Machine-learning estimates for known or invented materials:

1. OH4CO7 (P21): ML-r2SCAN+rVV10 (remark: without LO-TO splitting) highest-frequency Γ mode without LO–TO splitting 3609 cm-1